Output of a DFT surrogate for materials that may not exist (not first-principles results)

crystal  space group  system  theory  E_vac − E_VBM [eV]
monoclinic barium tungsten oxide (BaW₃O₁₀)  P2₁/c, no. 14  (001) facet, from the bulk band edges  ML-HSE06  8.18